Estimates from a network trained on simulations for possibly hypothetical materials

With ML-r2SCAN, we obtain for Mo₄₂Ta₂₄B₃₄ glass (at.%) (remark: a learned potential made the glass) a density (d) of 11.10 g/cc.
With ML-r2SCAN+rVV10, we obtain for amorphous La37Co33Hf30 oxide (remark: a learned potential made the glass) a density (d) of 7.12 g/cc.
Calculations on amorphous Sn46In46As8 oxide with ML-r2SCAN+rVV10 (remark: a learned potential made the glass) yield a density (d) of 6.57 g/cc.
Calculations on amorphous (P₂O₅)₀.₄₇(La₂O₃)₀.₃₈(B₂O₃)₀.₁₅ with ML-r2SCAN+rVV10 (remark: a learned potential made the glass) yield a density (d) of 4.19 g/cc.
Calculations on amorphous (TeO₂)₀.₇₈₈(Al₂O₃)₀.₁₀₉(B₂O₃)₀.₁₀₃ with ML-r2SCAN+rVV10 (remark: a learned potential made the glass) yield a density (d) of 4.78 g/cc.
With ML-r2SCAN+rVV10, we obtain for amorphous (P₂O₅)₀.₇₁(In₂O₃)₀.₂₂(Ga₂O₃)₀.₀₇ (remark: a learned potential made the glass) a density (d) of 3.35 g/cc.
With ML-r2SCAN+rVV10, we obtain for amorphous Sb40Ge35Se25 (remark: a learned potential made the glass) a density (d) of 5.48 g/cc.
Calculations on amorphous In₈Te₂₀S₇₂ (at.%) with ML-r2SCAN+rVV10 (remark: a learned potential made the glass) yield a density (d) of 3.44 g/cc.
Calculations on amorphous Al₃₅As₄₁Te₂₄ (at.%) with ML-r2SCAN+rVV10 (remark: a learned potential made the glass) yield a density (d) of 4.57 g/cc.
With ML-r2SCAN+rVV10, we obtain for amorphous (La₂O₃)₀.₁₇₆(HfO₂)₀.₃₄₁(ZrO₂)₀.₂₃₅(SiO₂)₀.₂₄₇ (remark: a learned potential made the glass) a density (d) of 6.24 g/cc.
Calculations on amorphous Ge₁₇Te₁₃Se₇₀ (at.%) with ML-r2SCAN+rVV10 (remark: a learned potential made the glass) yield a density (d) of 4.43 g/cc.
Calculations on amorphous Ti54Sr31Si15 oxynitride with 23% N with ML-r2SCAN+rVV10 (remark: a learned potential made the glass) yield a density (d) of 3.98 g/cc.
Calculations on amorphous (SiO₂)₀.₇₀₃(GeO₂)₀.₁₉₈(B₂O₃)₀.₀₅₅(La₂O₃)₀.₀₄₄ with ML-r2SCAN+rVV10 (remark: a learned potential made the glass) yield a density (d) of 2.83 g/cc.
With ML-r2SCAN+rVV10, we obtain for amorphous Ge₃₃Si₄₁S₂₆ (at.%) (remark: a learned potential made the glass) a density (d) of 3.39 g/cc.
Calculations on amorphous (In₂O₃)₀.₁₉₈(ZnO)₀.₃₇₁(GeO₂)₀.₂₄(SnO₂)₀.₁₉₂ with ML-r2SCAN+rVV10 (remark: a learned potential made the glass) yield a density (d) of 6.02 g/cc.
Calculations on amorphous Ta48Zr25Ge21Si6 oxide with ML-r2SCAN+rVV10 (remark: a learned potential made the glass) yield a density (d) of 6.09 g/cc.
Calculations on amorphous Si₀.₅₇K₀.₃₇Y₀.₀₆O₁.₂₇N₀.₁ with ML-r2SCAN+rVV10 (remark: a learned potential made the glass) yield a density (d) of 2.58 g/cc.
Calculations on amorphous Sb33Ag6Te61 with ML-r2SCAN+rVV10 (remark: a learned potential made the glass) yield a density (d) of 6.03 g/cc.
With ML-r2SCAN+rVV10, we obtain for amorphous Si₀.₅₇Al₀.₂₆B₀.₁₇O₁.₀₉N₀.₄₇ (remark: a learned potential made the glass) a density (d) of 2.58 g/cc.
With ML-r2SCAN+rVV10, we obtain for amorphous (Al₂O₃)₀.₃₉₉(CaO)₀.₃₃₆(SiO₂)₀.₂₆₆ (remark: a learned potential made the glass) a density (d) of 2.86 g/cc.
Calculations on amorphous Zn61Al39 oxide with ML-r2SCAN+rVV10 (remark: a learned potential made the glass) yield a density (d) of 4.41 g/cc.
Calculations on amorphous (Ta₂O₅)₀.₃₄₂(ZrO₂)₀.₄₃(HfO₂)₀.₂₂₈ with ML-r2SCAN+rVV10 (remark: a learned potential made the glass) yield a density (d) of 7.39 g/cc.
With ML-r2SCAN+rVV10, we obtain for amorphous (SnO₂)₀.₅₁₇(ZrO₂)₀.₃₆(La₂O₃)₀.₁₂₄ (remark: a learned potential made the glass) a density (d) of 6.10 g/cc.
With ML-r2SCAN+rVV10, we obtain for amorphous (SiO₂)₀.₆₅₉(P₂O₅)₀.₁₇₆(CaO)₀.₁₆₅ (remark: a learned potential made the glass) a density (d) of 2.44 g/cc.
Calculations on amorphous Fe48Co31Hf21 with ML-r2SCAN (remark: a learned potential made the glass) yield a density (d) of 10.19 g/cc.
Calculations on Ni₄₇Fe₃₈Cu₁₅ glass (at.%) with ML-r2SCAN (remark: a learned potential made the glass) yield a density (d) of 8.45 g/cc.
Calculations on amorphous Fe76Si24 oxide with ML-r2SCAN+rVV10 (remark: a learned potential made the glass) yield a density (d) of 4.22 g/cc.
Calculations on amorphous Si36Ti30Zr20Pb14 oxide with ML-r2SCAN+rVV10 (remark: a learned potential made the glass) yield a density (d) of 4.26 g/cc.
With ML-r2SCAN+rVV10, we obtain for amorphous Si₀.₆₄Al₀.₁₆B₀.₁Ca₀.₁O₀.₄₁N₀.₉₁ (remark: a learned potential made the glass) a density (d) of 2.85 g/cc.
With ML-r2SCAN+rVV10, we obtain for amorphous In₄₉Ge₄₄As₇ (at.%) (remark: a learned potential made the glass) a density (d) of 6.36 g/cc.
Calculations on amorphous Si₀.₆₆Al₀.₃₄O₀.₇₇N₀.₇₁ with ML-r2SCAN+rVV10 (remark: a learned potential made the glass) yield a density (d) of 2.89 g/cc.
With ML-r2SCAN, we obtain for amorphous Mo₆₂Ti₁₈Si₁₂N₈ (at.%) (remark: a learned potential made the glass) a density (d) of 8.10 g/cc.